BaLaCrS3 [Pnma], at 300 K by ML-r2SCAN+rVV10 -> median relaxation time of heat-carrying phonons 12 ps
trigonal CaSe3Sn2 [P-3m1, #164], temperature: 300 K by ML-r2SCAN+rVV10 -> median relaxation time of heat-carrying phonons 3.1 ps